Machine-learning estimates, not calculations

* scheelite-type CaZnF₄(112) on top of hexagonal cadmium sulfide (11-20): surrogate r2SCAN+rVV10 W_sep 0.7 J/m^2